Formula & Space group & System & Theory & Remark & Result \\
\hline
Hf & P6$_{3}$/mmc & dilute Nb impurity & ML-r2SCAN meta-GGA & - & dissolution energy from the elemental solute 0.64 eV \\
non-crystalline Bi$_{0.56}$P$_{0.4}$O$_{0.04}$ (density 2.595 g/cm³) & - & - & ML-r2SCAN+rVV10 & a learned potential made the glass & Young's modulus (Y) 53 GPa \\
K$_{2}$TeCl$_{6}$ & C2/m & (11$\bar{1}$) slab, from the bulk band edges & ML-HSE06 hybrid DFT & - & valence band maximum below the vacuum level 6.78 eV \\
2L-As$_{2}$Te$_{2}$S & - & - & ML-r2SCAN+rVV10 & this method failed a lab check & energy per unit area required to separate the layers 0.326 J m⁻² \\
Sr2ZnCoO4 & P3121 & Sr vacancy & ML-HSE06 hybrid DFT & further charges may be stable & (-1/0) CTL above the VBM 0.55 eV \\
non-crystalline Ga$_{0.13}$Se$_{0.87}$ & - & - & an ML model of a learned potential & - & ρ 4.24 g/cc \\
a-SiO$_{2}$/a-HfO$_{2}$ heterostructure with a ternary oxide interlayer of 50 cation% W and 50 cation% Ge & - & - & ML-r2SCAN meta-GGA & a learned potential made the glass; this method failed a lab check; the HfO2 is largely crystalline & ΔV$_{T}$ -0.188 V \\
Rh(001) on GaPO4(01−12) (berlinite structure) & - & - & ML-r2SCAN+rVV10 with HSE06 band edges & - & Φ$_{Bn}$ 2.71 eV \\
Ag$_{3}$InSiO$_{5}$ & P$\bar{1}$ & - & ML-r2SCAN+rVV10 & - & formation energy per atom -1.44 eV per atom \\
a-Ta$_{0.68}$Hf$_{0.32}$ & - & - & ML-r2SCAN meta-GGA & a learned potential made the glass & E$_{form}$ 0.17 eV per atom \\
TiTaSe$_{4}$ & C2/m & - & ML-r2SCAN+rVV10 & - & estimated bandgap energy 0.00 eV \\
ZnGeF$_{6}$ & R$\bar{3}$ & (11$\bar{2}$0) slab, from the bulk band edges & ML-HSE06 hybrid DFT & - & valence band maximum below the vacuum level 11.99 eV \\